Surrogate-model predictions

With surrogate r2SCAN+rVV10, we obtain for anti-ThCr2Si2-type Gd$_{2}$BiO$_{2}$(001) on fluorite-type NiSi$_{2}$(110) a work of separation of 2.34 J/m². With surrogate r2SCAN+rVV10, we obtain for Im-3m Na(100) on Fm-3m NdSe(100) a work of separation of 0.57 J/m². With surrogate r2SCAN+rVV10, we obtain for tetragonal Ni$_{3}$P(110) on β-Mg$_{2}$Si(110) (remark: this method failed a lab check: work of separation) a work of separation of 2.1 J/m². With surrogate r2SCAN+rVV10, we obtain for monoclinic Hf$_{2}$Te(001) on rhombohedral RbIO$_{3}$(11-20) (remark: this method failed a lab check: work of separation) a work of separation of 1.76 J/m². Calculations on cubic ScF$_{3}$(110) on hexagonal PbI$_{2}$(0001) with surrogate r2SCAN+rVV10 yield a work of separation of 0.17 J/m². Calculations on zircon-type ScPO$_{4}$(100) with a Rh(111) overlayer with surrogate r2SCAN+rVV10 (remark: this method failed a lab check: a work of adhesion's change between two substrates) yield a work of separation of 0.8 J/m². With surrogate r2SCAN+rVV10, we obtain for rhombohedral PdCoO$_{2}$(0001) on thortveitite-type In$_{2}$Si$_{2}$O$_{7}$(010) (remark: this method failed a lab check: work of separation) a work of separation of 2.41 J/m². With surrogate r2SCAN+rVV10, we obtain for cubic Fe$_{4}$N(110) on perovskite GdGaO$_{3}$(100) (remark: this method failed a lab check: work of separation) a work of separation of 2.31 J/m². Calculations on Pm-3m BaNbO3(110) on Pm-3m ScAl3(110) with surrogate r2SCAN+rVV10 yield a work of separation of 2.18 J/m². Calculations on L12 Ni$_{3}$Si(110) on rhombohedral SrZrN$_{2}$(10-14) with surrogate r2SCAN+rVV10 (remark: this method failed a lab check: work of separation) yield a work of separation of 2.93 J/m². With surrogate r2SCAN+rVV10, we obtain for monazite-type LaPO$_{4}$(010) with a Pd(111) overlayer (remark: this method failed a lab check: a work of adhesion's change between two substrates) a work of separation of 0.73 J/m². Calculations on Sr-ended cubic perovskite-type SrVO$_{3}$(001) with a Re(0001) overlayer with surrogate r2SCAN+rVV10 (remark: this method has passed no lab check, and failed one on pairs that react) yield a work of separation of 1.18 J/m².